Estimates from a network trained on simulations for possibly hypothetical materials

ML-r²SCAN run on AlLa on amorphous Al2O3 (remark: a learned potential made the glass; this method failed a lab check) finished: Φm,eff = 3.37 eV